Values estimated by a neural network for possibly hypothetical materials (not simulated directly).

With ML-r²SCAN, we obtain for BaYMg4 (F-43m) a plasma frequency of 3.26 eV.